Values estimated by a neural network for possibly hypothetical materials:

a-(BaO)$_{0.57}$(GeO$_{2}$)$_{0.313}$(La$_{2}$O$_{3}$)$_{0.117}$ by ML-r2SCAN with HSE06's shift (remark: a learned potential made the glass; this method failed a lab check) → estimated Tauc gap 4.77 eV
a-(SiO$_{2}$)$_{0.73}$(MgO)$_{0.15}$(BaO)$_{0.12}$ by ML-r2SCAN with HSE06's shift (remark: a learned potential made the glass; this method failed a lab check) → estimated Tauc gap 6.49 eV
a-In$_{6}$Te$_{82}$Se$_{12}$ (at.%) by ML-r2SCAN with HSE06's shift (remark: a learned potential made the glass; this method failed a lab check) → estimated Tauc gap 0.57 eV
amorphous Si46Bi19Sb8Se27 by ML-r2SCAN with HSE06's shift (remark: a learned potential made the glass; this method failed a lab check) → estimated Tauc gap 0.91 eV
a-Si$_{0.71}$B$_{0.15}$P$_{0.14}$O$_{1.66}$N$_{0.23}$ by ML-r2SCAN with HSE06's shift (remark: a learned potential made the glass; this method failed a lab check) → estimated Tauc gap 6.36 eV
a-Ge$_{23}$As$_{12}$Te$_{65}$ (at.%) by ML-r2SCAN with HSE06's shift (remark: a learned potential made the glass; this method failed a lab check) → estimated Tauc gap 0.61 eV
amorphous Ge20Te77Se3 by ML-r2SCAN with HSE06's shift (remark: a learned potential made the glass; this method failed a lab check) → estimated Tauc gap 0.63 eV
amorphous Mg41Sc31Mo15La13 oxide by ML-r2SCAN with HSE06's shift (remark: a learned potential made the glass; this method failed a lab check) → estimated Tauc gap 4.12 eV
a-P$_{0.91}$Sc$_{0.09}$O$_{2.03}$N$_{0.25}$ by ML-r2SCAN with HSE06's shift (remark: a learned potential made the glass; this method failed a lab check) → estimated Tauc gap 6.12 eV
InWSiGaOx glass (In:W:Si:Ga = 55:27:10:8) by ML-r2SCAN with HSE06's shift (remark: a learned potential made the glass; this method failed a lab check) → estimated Tauc gap 3.81 eV
a-Sb$_{4}$P$_{16}$Se$_{80}$ (at.%) by ML-r2SCAN with HSE06's shift (remark: a learned potential made the glass; this method failed a lab check) → estimated Tauc gap 1.44 eV
amorphous Zr82Mg18 oxynitride with 5% N by ML-r2SCAN with HSE06's shift (remark: a learned potential made the glass; this method failed a lab check) → estimated Tauc gap 4.38 eV
amorphous Al41Hf28Sc21Y10 oxynitride with 37% N by ML-r2SCAN with HSE06's shift (remark: a learned potential made the glass; this method failed a lab check) → estimated Tauc gap 3.88 eV
a-Al$_{2}$O$_{3}$–Y$_{2}$O$_{3}$ (84 mol% Al$_{2}$O$_{3}$, 16 mol% Y$_{2}$O$_{3}$) by ML-r2SCAN with HSE06's shift (remark: a learned potential made the glass; this method failed a lab check) → estimated Tauc gap 5.81 eV
a-Ge$_{48}$As$_{17}$Se$_{21}$S$_{14}$ (at.%) by ML-r2SCAN with HSE06's shift (remark: a learned potential made the glass; this method failed a lab check) → estimated Tauc gap 0.68 eV
a-As$_{12}$Te$_{42}$S$_{46}$ (at.%) by ML-r2SCAN with HSE06's shift (remark: a learned potential made the glass; this method failed a lab check) → estimated Tauc gap 0.84 eV